ML estimates for real and hypothetical materials

Q: What does ML-r2SCAN give for MgV2Au3 (space group #123)?
A: The lowest plasma frequency ωp is 3.05 eV.

Q: What does ML-r2SCAN give for MgAl2In7Ge6 (space group #111)?
A: The lowest plasma frequency ωp is 3.44 eV.

Q: What does ML-r2SCAN give for Zr6Ir2N (space group #12)?
A: The lowest plasma frequency ωp is 2.50 eV.

Q: What does ML-r2SCAN give for Mg4PdGa2 (space group #65)?
A: The lowest plasma frequency ωp is 4.97 eV.